Neither calculated nor measured, every value below is a machine-learned model's estimate of what the named method would find. Some random noise has been added.

Note on Ag(001) in contact with MgF2(100) (rutile structure) across an interface containing a sheet density of 6.0e14 Al atoms per cm² (remark: this method failed a lab check: a work of adhesion's change between two substrates): work of separation (relaxed, with the impurity staying on whichever surface gives the lower energy) with ML-r2SCAN+rVV10 is 0.4 J/m².
The table lists the ML-r2SCAN dopant segregation energy for substitutional Te placed at the Os-on-Si(001) interface (remark: an idealized interface) as -2.5 eV.
The ML-r2SCAN prediction for the impurity-modified work of separation of an interface holding C impurities at 4.8e14 cm⁻² between Ag(111) and X1 oxyorthosilicate-type La2SiO5(-101) (remark: not checked against measurements) is 0.0 J/m2.
The ML-r2SCAN number for the relaxed work of adhesion of an interface holding O at a dose of 8.0e14 cm^-2 between W(110) and anti-CdI2-type Ta2C(01-11) (remark: not checked against measurements) is 2.3 J/m².
We report the ML-HSE06 defect-pair binding energy for a pair of adjacent defects in HfSiO4 (I41/amd) comprising one Nb atom in place of a host Hf atom and an extra F atom between lattice sites (remark: all defects neutral) as 5.7 eV.
The ML-HSE06 data give the pair binding strength (energy by which the neutral pair lies below its separate neutral constituents) for the Mo interstitial adjacent to a single Pt atom replacing W in bulk 2H-WSe2 as about 3.20 eV.
Our ML-r2SCAN estimate of the dopant segregation energy (best interface site relative to the semiconductor interior, negative if the interface is preferred) for the Al_i defect at the interface of Si(110) with an overlayer of Ni3Ge (Cu3Au type) (remark: an idealized interface) is -2.8 eV.
Question: For substitutional B at the boundary between Si(001) and a film of GdSi2 (ThSi2 type) (remark: an idealized interface), what is the segregation energy per dopant atom in ML-r2SCAN? Answer: about -1.0 eV.
Checked the ML-HSE06 binding energy (cost of moving the two defects far apart, all species neutral) for a defect pair in Si (Fd-3m) with the Co interstitial next to Zr on a host lattice site and got 1.43 eV.
Evaluating the defect binding energy (pair and separate parts all uncharged, positive means bound) for a single Au atom replacing Si paired with one Li atom in place of a host Si atom at nearest-neighbour distance in 3C-SiC with ML-HSE06 gives about 0.81 eV.
If ML-HSE06 is used for a single Cr interstitial in the first coordination shell of O at an interstitial site in cubic BN, the resulting neutral-pair binding energy is 4.2 eV.
In the ML-HSE06 description of the Ge_Te substitutional defect and one vanadium atom adsorbed on the sheet on neighbouring sites in monolayer MoTe2, the pairing energy (isolated neutral defects minus neutral pair, positive if bound) is about 0.9 eV.
Method: ML-r2SCAN+rVV10; property: relaxed work of separation (cost per unit area of detaching the film, with the impurity on the more favourable face); structure: the interface between Bi(0001) and Ti-ended TiB2(0001) (aluminium diboride structure) containing 0.57 ML of N (remark: this method has passed no lab check, and failed one on pairs that react); value: 1.5 J/m2.
With the ML-HSE06 functional, the binding energy for the first-neighbour pair formed by a single Co atom replacing W and one As atom in place of a host Se atom in monolayer WSe2 (remark: all defects neutral) works out to about 1.1 eV.
Based on ML-r2SCAN, the segregation energy (energy change on moving the dopant from inside the semiconductor to its most stable interface site) for interstitial Pt placed at the V3Ir (relaxed from COD 1523683)-on-Ge(001) interface (remark: an idealized interface) is estimated at about -2.8 eV.
The relaxed work of separation (impurity left on the energetically preferred surface) for Sn(100) bonded to Sc-ended aluminium diboride-type ScB2(0001) with 11.7 atoms/nm² of Mg in between (remark: not checked against measurements), according to ML-r2SCAN, is about 1.3 J/m2.
